Estimated by a model fitted to DFT

lanthanum oxyfluoride (101) covered by bismuth diselenide (10-1)
functional: estimated r2SCAN+rVV10
ideal work of separation (W<sub>sep</sub>): 0.52 J/m²

NbAu<sub>2</sub>(10-11) covered by CoPt(100)
functional: estimated r2SCAN+rVV10
ideal work of separation (W<sub>sep</sub>): 4.17 J/m²

ruthenium aluminide (110) covered by hafnium diboride (10-11)
functional: estimated r2SCAN+rVV10
ideal work of separation (W<sub>sep</sub>): 4.65 J/m²

Im-3m Nb(110) on P63/mmc Na3As(10-10)
functional: estimated r2SCAN+rVV10
remark: this method failed a lab check: work of separation
ideal work of separation (W<sub>sep</sub>): 1.16 J/m²

vanadium aluminum carbide (0001) covered by ZrNi<sub>3</sub>(10-10)
functional: estimated r2SCAN+rVV10
ideal work of separation (W<sub>sep</sub>): 5.35 J/m²

indium tantalate (010) covered by SrSi<sub>6</sub>N<sub>8</sub>(010)
functional: estimated r2SCAN+rVV10
ideal work of separation (W<sub>sep</sub>): 1.58 J/m²

Sb<sub>2</sub>TeSe<sub>2</sub>(0001) covered by cesium tellurium chloride (110)
functional: estimated r2SCAN+rVV10
ideal work of separation (W<sub>sep</sub>): 0.19 J/m²

I-42d CuAlTe2(001) on R-3m RbNdO2(0001)
functional: estimated r2SCAN+rVV10
ideal work of separation (W<sub>sep</sub>): 0.48 J/m²

gold(111) covered by CoSn(20-21)
functional: estimated r2SCAN+rVV10
ideal work of separation (W<sub>sep</sub>): 2.22 J/m²

titanium nickel tin (110) covered by YNi<sub>2</sub>(110)
functional: estimated r2SCAN+rVV10
remark: this method failed a lab check: work of separation
ideal work of separation (W<sub>sep</sub>): 3.44 J/m²

palladium(110) covered by rhodium silicide (100)
functional: estimated r2SCAN+rVV10
ideal work of separation (W<sub>sep</sub>): 3.61 J/m²

barium carbonate (100) covered by Ta<sub>2</sub>AlC(0001)
functional: estimated r2SCAN+rVV10
remark: this method failed a lab check: work of separation
ideal work of separation (W<sub>sep</sub>): 1.36 J/m²